These calculated values have been blurred a little, so none is exact.

Estimated transition level ε(0/−1) measured from the VBM for the C–Hf complex (C_O–Hf_In) in c-In₂O₃ (remark: at or just beyond a band edge in HSE06) (approximate PBE0): about 2.57 eV.
Next is the F–S complex (F_O–S_O) in monoclinic HfO₂ (P2₁/c) (remark: a level of F_O–S_O may be missing), where approximate r²SCAN puts the metastable transition level ε(+1/0) measured from the VBM at 4.3 eV.
The approximate HSE06 + spin-orbit coupling data give the electron barrier from the first layer into the second layer for Si0.21875Ge0.78125/Ge on Ge(110) as about 0.01 eV.
This section concerns Mg replacing Ge or Si at the interface between Si₀.₅Ge₀.₅ and the Si(110) substrate (1.19×10¹⁴ per cm²) (remark: another sort of site lies lower; the alloy is an ordered stand-in), whose solute energy relative to the main interface site (substituted for Ge, second atomic layer on the Si₀.₅Ge₀.₅ side) in approximate r²SCAN is about 0.0 eV.
At the approximate HSE06 level, the E_b for neutral pair from neutral constituents (isolated defects minus complex) for the Sn–vacancy complex (Sn_Si–V_Si) in diamond cubic Si is 1.80 eV.
In approximate r²SCAN, the E_rel (lowest found at r = 4.68 Å, q = +4, zero at the nearest pair) associated with the vacancy–vacancy complex (V_O–V_O) in tetragonal TiSrO₃ (I4/mcm) (remark: sensitive to the host's soft mode; the perfect host can distort, which the reference lacks; v_O–v_O(+4) may not be converged) is 0.08 eV.
With approximate HSE06, the E_seg (from bulk Ge) for an interfacial Bi_Ge or Bi_Si defect in the Ge/Si(111) heterostructure (1.95×10¹⁴ per cm²) is about -0.2 eV.
For the E_b for (In_Sn–In_Sn)′ formed from In_Sn′ + In_Sn× (isolated defects minus complex) for the In–In complex (In_Sn–In_Sn) in rutile SnO₂ (P4₂/mnm), the approximate PBE0 value is about 0.17 eV.
Note that the approximate HSE06 (Ansatz, unrelaxed, k points: 2) electron barrier height shift for Ga substituting for Si in atomic layer 1 of the interface between amorphous Co₀.₅₀Si₀.₅₀ and Si (site 2, coordinated by 3 Co and 4 Si, sample 1) is about 0.0 eV.
Note that the approximate r²SCAN hole barrier from Si₀.₅Ge₀.₅ into Si for the interface of Si₀.₅Ge₀.₅ grown on (110) silicon (remark: the alloy is an ordered stand-in) is 0.31 eV.
Going by approximate r²SCAN, the average segregation energy per defect for the Σ11(113) boundary of copper with O solute in interstice 1 should be about -0.7 eV.
Q: What is the approximate HSE06 E_b for neutral pair from neutral constituents (isolated defects minus complex) for As on Si's site next to B on C's site in 4H-SiC (P63mc)? A: 3.16 eV.
Approximate HSE06 puts the E_b for neutral pair from neutral constituents (isolated defects minus complex) for the Nb–Sr complex (Nb_Hf–Sr_Hf) in monoclinic HfO₂ (P2₁/c) (remark: the host may rearrange around Sr_Hf(0)) at about 2.8 eV.
System: Zn in place of Ge or Si at the interface of Si0.5Ge0.5 on Ge(001) (1.55×10¹⁴ per cm²) (remark: the alloy is an ordered stand-in); functional: approximate HSE06; E_seg (relative to bulk Si₀.₅Ge₀.₅): about -0.39 eV.
At the approximate HSE06 level, the energy at the top of the highest solute-atom jump for diffusion of Al-site In via Al vacancies in zinc-blende AlAs (F-43m, -3 charge state) is 1.97 eV.
With approximate r²SCAN with HSE06 band edges, the n-SBH for Sc on H-terminated diamond(001) (remark: this method failed its lab check) is about 4.1 eV.
For interstitial sodium at the interface of silicon grown on (001)-oriented Si₀.₇₅Ge₀.₂₅ (1.66×10¹⁴ per cm²) (remark: the alloy is an ordered stand-in), we find the approximate HSE06 E_seg (from bulk Si) to be about -0.21 eV.
